# Output of a DFT surrogate for possibly hypothetical materials (not simulated directly)

formula & space group & system & theory & remark & result \\
\hline
Mn5 Ni1 O12 & R3c & - & ML-r²SCAN+U & - & static relative permittivity 14.0 \\
As3 Gd1 Ni4 O13 & Pnma & - & ML-r2SCAN & - & bulk modulus 136 GPa \\
Li3As & P63/mmc & - & ML-r²SCAN+rVV10 & - & average lattice thermal conductivity κ$_L$ at 300 K without isotope scattering (Boltzmann transport equation, r2SCAN) 3.5 W/m-K \\
Gd2 In11 Sm1 & Immm & - & ML-r²SCAN, quasi-harmonic to first order & - & α$_V$/3 at 300 K (r2SCAN) 17.8 ×10⁻⁶ K⁻¹ \\
La1 S3 Ta1 & Pnma & - & ML-r2SCAN & - & bulk modulus 90 GPa \\
NiAl(110) on YOF(0001) (rhombohedral oxyfluoride structure) & - & - & ML-r²SCAN+rVV10 & this method failed a lab check & work of separation 0.42 J/m² \\
Ag1 Cl2 Cs1(01$\bar{1}$2) & R3 & - & ML-r2SCAN & - & VBM depth below vacuum 5.48 eV \\
AgCuMgSiSe4 & I-4 & - & ML-r2SCAN & - & estimated energy band gap 1.25 eV \\
crystalline MoNb on amorphous Al2O3 & - & - & ML-r2SCAN & a learned potential made the glass; this method failed a lab check & effective gate work function φ$_m$,eff 4.11 eV \\
strontium cyanamide(100) & Pnnm & from the bulk band edges & ML-r2SCAN & - & VBM depth below vacuum 4.92 eV \\
GaAs/In0.6875Al0.3125P on GaAs0.5P0.5(001) & - & - & ML-HSE06+SOC & this method failed a lab check & conduction band offset of the second layer with respect to the first layer 0.03 eV \\
Ca8 La7 Pt8 Sr1 & P1 & - & ML-r2SCAN & - & plasma energy ħω_p 1.69 eV \\
As2 O7 Rh1 & C2/c & - & ML-r²SCAN+U and HSE06 & - & clamped-ion dielectric permittivity ε(∞) 4.43 \\
Li1 O12 P4 Tm1 & P2$_1$ & - & ML-r2SCAN & - & clamped-ion dielectric permittivity ε(∞) 2.59 \\
Nb1 O12 Y6 & R$\bar{3}$ & Y diffusion via vacancies, ion charge: 3, path: the easiest & ML-r²SCAN on a learned potential's paths & - & activation energy for migration 2.32 eV \\
F1 H6 Na1 O6 Te1 & R3 & Na vacancy & ML-HSE06 & further charges may be stable & transition level ε(0/−1) measured from the VBM 1.13 eV \\